{"compound": "KLi2BS3", "space_group": "Pmmn", "method": "ML-r2SCAN", "Fröhlich α (holes)": 5.0}
{"compound": "Zn3Ga6W", "space_group": "#187", "method": "ML-r2SCAN", "imaginary part of the relative permittivity at 633 nm": 37.7}
{"compound": "Ge/In0.8125Ga0.1875As0.5P0.5 heterojunction on a (001) InP substrate", "method": "ML-HSE06 with spin–orbit coupling", "predicted Eg(In0.8125Ga0.1875As0.5P0.5) [eV]": 0.94}
{"compound": "AcY2AmO6", "space_group": "P42/ncm", "method": "ML-r2SCAN", "predicted minimum direct energy gap [eV]": 0.64}